Estimates from a network trained on simulations for known or invented materials:

formula & space group & case & theory & remark & result \\
\hline
CuAu(101) on TaC(110) (rock salt structure) & - & - & ML-r2SCAN+rVV10 & this method failed a lab check & interfacial work of separation 3.22 J/m2 \\
Ac$_6$PtTe$_5$(001) & No. 12 & - & ML-r²SCAN & - & surface energy per unit area 0.67 J/m2 \\
TiAl2 on AlGaN2(0001) & - & - & ML-r2SCAN with HSE06 band edges & this method failed a lab check & n-type barrier height 1.24 eV \\
Im-3m Na(110) on Pm-3m LuMg(111), fit 3 & - & - & ML-r2SCAN+rVV10 & this method failed a lab check & interfacial work of separation 1.03 J/m2 \\
SrSn$_{0.5}$Hf$_{0.5}$O$_3$–SrTi$_{0.75}$Zr$_{0.25}$O$_3$ heterointerface on YLuO$_3$(001) & - & - & an ML model of a dielectric-dependent hybrid + SOC & this method failed a lab check & VBO (SrHf$_{0.5}$Sn$_{0.5}$O$_3$ relative to SrZr$_{0.25}$Ti$_{0.75}$O$_3$) -0.76 eV \\
amorphous Ge$_{37}$As$_{32}$Se$_{31}$ & - & - & ML-r2SCAN+rVV10 & a learned potential made the glass & E 34.1 GPa \\
Sr$_2$SiNi$_{15}$Sb$_4$P$_6$ & No. 7 & - & ML-r²SCAN & - & electron-phonon resistivity at 300 K 51 uOhm cm \\
CdInAsS & No. 47 & - & ML-r2SCAN+rVV10 & without LO-TO splitting & highest-frequency Γ mode without LO–TO splitting 279 cm⁻¹ \\
amorphous Hf$_{0.65}$Si$_{0.19}$Sr$_{0.16}$O$_{0.74}$N$_{0.74}$ & - & - & ML-r2SCAN+rVV10 & a learned potential made the glass & energy of formation -2.51 eV/atom \\
K$_2$PdBi$_2$ & No. 63 & temperature: 300 & ML-r²SCAN & - & direction-averaged phonon thermal conductivity of the isotopically pure crystal at 300 K from the Boltzmann transport equation with r2SCAN 0.40 W/(m K) \\
CsTh$_2$As$_2$P(0001) & No. 164 & - & ML-r²SCAN & - & ionisation energy 1.49 eV \\
CuAl$_3$Sb$_2$Se$_2$ & No. 4 & temperature: 300 & ML-r²SCAN & - & direction-averaged phonon thermal conductivity of the isotopically pure crystal at 300 K from the Boltzmann transport equation with r2SCAN 7.8 W/(m K) \\
Pd3P on Si(110) & - & - & ML-r2SCAN with HSE06 band edges & this method failed a lab check & n-type barrier height 0.59 eV \\
Li$_2$MgPdO$_4$ & No. 10 & - & ML-HSE & - & predicted VBM–CBM gap 2.69 eV \\
Sc$_6$Al$_4$FeCu$_5$Rh$_3$ & No. 166 & - & ML-r²SCAN & - & E$_f$ -0.58 eV/atom \\
amorphous Ag88Ba12 oxide & - & - & ML-r²SCAN & a learned potential made the glass & dielectric constant κ (static) 17.1 \\
Na4Sr2MgSi2N6 & C2/m & - & ML-r²SCAN & - & shear modulus 46.7 GPa \\
LaZrNbO$_6$ & No. 149 & - & ML-PBE0 & - & static relative permittivity 32.5 \\
AgAlO$_2$(10$\bar{1}$0) with a MgPdF$_6$(01$\bar{1}$2) overlayer & - & - & ML-r2SCAN+rVV10 with HSE06 band edges & - & VBO (MgPdF$_6$ relative to AgAlO$_2$) -2.89 eV \\
BeCdTe$_2$ & No. 115 & Te antisite on the Be site & ML-DD-RSH-CAM & further charges may be stable & donor level (+/0) above E$_v$ 0.48 eV \\
BaCu$_2$Ga$_2$(001) & No. 139 & - & ML-r2SCAN+rVV10 & - & surface energy per unit area 0.90 J/m2 \\
SrZr(PO$_4$)$_2$ & No. 2 & Ce replacing Sr, in the growth that favours it most & ML-r2SCAN with HSE06 band edges & further charges may be stable & formation energy for E$_F$ in the middle of the band gap 0.08 eV \\
SmHf$_4$N$_6$ & No. 63 & neutral missing N atom, N-rich & ML-r²SCAN & - & formation energy E$_f$ 3.97 eV \\
amorphous Se$_{76}$Si$_{18}$Ge$_6$ & - & - & ML-HSE & a learned potential made the glass & predicted band gap E$_g$ excluding band-tail states 2.58 eV \\
La$_2$Zn$_2$Au$_3$ & No. 12 & - & ML-r²SCAN & - & incompressibility 80 GPa \\
La$_4$Si$_2$Sb(101) & No. 122 & - & ML-RPBE & - & RPBE adsorption energy of CO -2.11 eV \\
indium & No. 139 & Ag in dilute solid solution & ML-r²SCAN & - & solution energy relative to the elemental solute 0.30 eV \\
Ga$_3$Ge$_2$(210) & No. 17 & - & ML-r²SCAN & - & surface energy per unit area 0.75 J/m2 \\
Mo2TcO8 & C2/m & - & ML-r2SCAN+U+rVV10 & - & hole effective mass 3.03 m₀ \\
ScSbN & I4/mmm & - & ML-r²SCAN & - & electron-phonon resistivity at 300 K 20.1 uOhm cm \\
calcium orthogermanate & No. 36 & at 300 K & ML-r²SCAN & - & lattice contribution to thermal conductivity in the isotopically pure limit 5.8 W/(m K) \\
Hf$_9$Zr$_3$Zn$_5$Ag$_{15}$ & No. 1 & - & ML-r2SCAN+rVV10 & - & shear modulus 41.7 GPa \\